Machine-learning estimates, not calculations

estimated r²SCAN+rVV10 gives a fcc Ni(110)/tetragonal Cu2HgGeS4(103) stack (remark: this method failed a lab check: work of separation) a work per unit area to separate the interface into two free surfaces of 2.69 J/m^2.

estimated r²SCAN+rVV10 gives I-43m Pd16S7(110) on P4/nmm LaCuOSe(100) (remark: this method failed a lab check: work of separation) a work per unit area to separate the interface into two free surfaces of 1.57 J/m^2.

estimated r²SCAN+rVV10 gives a cubic LaZn(110)/rock-salt PaAs(100) stack a work per unit area to separate the interface into two free surfaces of 1.67 J/m^2.

estimated r²SCAN+rVV10 predicts that an orthorhombic YSi(010)/tetragonal CrO2(100) stack has a work per unit area to separate the interface into two free surfaces of 3.29 J/m^2.

estimated r²SCAN+rVV10 gives a hexagonal YB2(11-20)/orthorhombic YSi(001) stack a work per unit area to separate the interface into two free surfaces of 2.18 J/m^2.

estimated r²SCAN+rVV10 predicts that a cubic CoGa(111)/orthorhombic W2C(101) stack has a work per unit area to separate the interface into two free surfaces of 5 J/m^2.

estimated r²SCAN+rVV10 gives a cubic FeNi3(111)/bcc Ta(100) stack a work per unit area to separate the interface into two free surfaces of 4.49 J/m^2.

estimated r²SCAN+rVV10 gives a cubic Pd16S7(110)/hexagonal CrSi2(10-10) stack (remark: this method failed a lab check: work of separation) a work per unit area to separate the interface into two free surfaces of 3.82 J/m^2.

estimated r²SCAN+rVV10 gives P6/mmm SrPd5(10-10) on R3m MoS2(0001) (remark: this method failed a lab check: work of separation) a work per unit area to separate the interface into two free surfaces of 1.23 J/m^2.

estimated r²SCAN+rVV10 predicts that a fcc Pb(111)/cubic Fe3O4(100) stack has a work per unit area to separate the interface into two free surfaces of 0.91 J/m^2.

estimated r²SCAN+rVV10 predicts that Pm-3m NdHg(110) on Fd-3m Si(100) (remark: this method failed a lab check: work of separation) has a work per unit area to separate the interface into two free surfaces of 2.13 J/m^2.

estimated r²SCAN+rVV10 predicts that C2/m Nb2Se(001) on R-3 ZnSnF6(01-12) (remark: this method failed a lab check: work of separation) has a work per unit area to separate the interface into two free surfaces of 0.7 J/m^2.